- InAs/In0.75Ga0.25As0.25P0.75 heterojunction on a (001) InP substrate: ML-HSE06+SOC (remark: this method failed a lab check) conduction band offset E_c(second layer) − E_c(first layer) 0.41 eV
- GaAs0.1875Sb0.8125/Al0.0625Ga0.9375As0.5Sb0.5 heterojunction on a (001) GaAs substrate: ML-HSE06+SOC (remark: this method failed a lab check) conduction band offset E_c(second layer) − E_c(first layer) 0.04 eV
- In0.4375Ga0.5625As/GaAs0.6875P0.3125 heterojunction on a (001) GaAs substrate: ML-HSE06+SOC (remark: this method failed a lab check) conduction band offset E_c(second layer) − E_c(first layer) 0.51 eV
- Si0.5Ge0.5/Si0.625Ge0.375 heterojunction on a (110) Si0.75Ge0.25 substrate: ML-HSE06+SOC (remark: this method failed a lab check) conduction band offset E_c(second layer) − E_c(first layer) -0.04 eV
- In0.25Ga0.75As/In0.75Al0.25As on GaAs(110): ML-HSE06+SOC (remark: this method failed a lab check) conduction band offset E_c(second layer) − E_c(first layer) -0.04 eV
- In0.5625Al0.4375As0.875Sb0.125/In0.625Al0.375As0.75Sb0.25 heterojunction on a (001) GaSb substrate: ML-HSE06+SOC (remark: this method failed a lab check) conduction band offset E_c(second layer) − E_c(first layer) 0.00 eV
- AlAs0.5625P0.4375/In0.0625Al0.9375P heterojunction on a (001) Al0.125Ga0.875As0.75Sb0.25 substrate: ML-HSE06+SOC (remark: this method failed a lab check) conduction band offset E_c(second layer) − E_c(first layer) -0.14 eV
- Al0.5Ga0.5P0.6875Sb0.3125/In0.75Al0.25As on Ge(110): ML-HSE06+SOC (remark: this method failed a lab check) conduction band offset E_c(second layer) − E_c(first layer) -0.41 eV